These calculated values have been blurred a little, so none is exact

| Compound | System | Method | Transition level above valence band (+1/0) [eV] |
|---|---|---|---|
| m-hafnium dioxide | Ti substituting for Hf | approximate DFT-HSE06 | -0.47 |